Machine-learning estimates, not calculations

crystal, symmetry, case, functional, remark, result
4H-SiC, -, Sb_C-Sc_Si complex, surrogate HSE06, -, energy released by the reaction Sb_C(+2) + Sc_Si(0) + h⁺ → Sb_C–Sc_Si(+3) 1.27 eV
monoclinic HfO2, P21/c, Mo_Hf-Sr_Hf complex, surrogate HSE06, shallow levels aren't counted, transition level above valence band (+2/0) 0.72 eV
Al2O3, C2/m, "F_i in charge state +1, θ-phase", surrogate HSE06, -, migration barrier 1.76 eV